Estimated by a model fitted to DFT

[ML-predicted HSE06] InGaZnO4 (P2/m), Cd_{In}–Y_{In}, an ordered alloy (remark: shallow levels aren't counted): transition level above valence band (0/-1) = 0.62 eV
[ML-HSE06] α-quartz SiO2 (P3221), Al_{Si}–N_{O} (remark: shallow levels aren't counted): transition level above valence band (+3/+2) = 0.53 eV
[ML-HSE06] 4H-SiC (P63mc), Mg_{Si}–K_{i} (remark: shallow levels aren't counted): transition level above valence band (+1/0) = 0.33 eV
[ML-predicted HSE06] zinc-blende Si0.5Ge0.5, N_{Si}–H_{i}, an ordered alloy (remark: shallow levels aren't counted): transition level above valence band (0/-1) = 1.04 eV
[ML-estimated HSE06] InP, Sn_{In}–Cu_{i} (remark: shallow levels aren't counted): transition level above valence band (+1/0) = 1.35 eV
[ML-predicted HSE06] β-Si3N4 (P63/m), Hf on Si's site next to Na on Si's site (remark: shallow levels aren't counted): transition level above valence band (0/-1) = 0.93 eV
[estimated HSE06] wurtzite AlN (P63mc), Li on Al's site next to Sr on Al's site (remark: shallow levels aren't counted): transition level above valence band (0/-1) = 1.72 eV
[ML-HSE06] GaN, Sn_{Ga}–F_{i} (remark: shallow levels aren't counted): transition level above valence band (+2/0) = 0.12 eV
[ML-HSE06] cassiterite (SnO2), As_{O}–Hf_{Sn} (remark: shallow levels aren't counted): transition level above valence band (+1/0) = 1.96 eV
[ML-estimated HSE06] A-type La2O3, C_{La}–La_{i} (remark: shallow levels aren't counted): transition level above valence band (+5/+4) = 0.14 eV
[ML-HSE06] GaAs, Al_{Ga}–As_{Ga} (remark: shallow levels aren't counted): transition level above valence band (+1/0) = 0.8 eV
[ML-HSE06] monoclinic ZrO2 (P21/c), In_{Zr}–Y_{Zr} (remark: shallow levels aren't counted): transition level above valence band (0/-2) = 1.17 eV